Surrogate-model predictions

{"compound": "W(110) (Im-3m)/Hf2Si(101) (I4/mcm)", "method": "estimated r2SCAN+rVV10", "work of separation [J m⁻²]": 4.26}
{"compound": "RbLuSe2(10-14) (R-3m)/BiNbO4(010) (Pnna)", "method": "estimated r2SCAN+rVV10", "work of separation [J m⁻²]": 0.5}